Output of a DFT surrogate for real and hypothetical materials (not first-principles results)

When a-ZrO₂ with a crystalline Mo₃Zr metal gate is calculated with ML-r²SCAN (remark: a learned potential made the glass), the unrelaxed work of separation is 3.43 J/m².
We ran ML-r²SCAN on a-Al₂O₃ with a Ru₃Pt metal gate, with 2 O/nm² at the interface (remark: a learned potential made the glass) and found that its unrelaxed work of separation is 1.58 J/m².
When a-SiO₂ with a Sc₃Mo metal gate is calculated with ML-r²SCAN (remark: a learned potential made the glass), the unrelaxed work of separation is 3.53 J/m².
We ran ML-r²SCAN on a-HfSiO₄ with a Hf₃Pb metal gate, with 4.5 O/nm² at the interface (remark: a learned potential made the glass) and found that its unrelaxed work of separation is 2.11 J/m².